Approximate values from a learned model for real and hypothetical materials (not calculations)

Calculations on the ZnS₁₋ₓTeₓ (x = 0.0625)/In₀.₀₆₂₅Al₀.₄₃₇₅Ga₀.₅As interface, coherently strained to (001)-oriented GaAs₀.₃₇₅Sb₀.₆₂₅ with ML-HSE06 with spin–orbit coupling (remark: this method failed a lab check) yield a conduction band lineup (In₀.₀₆₂₅Al₀.₄₃₇₅Ga₀.₅As measured from ZnS₀.₉₃₇₅Te₀.₀₆₂₅) of 0.15 eV.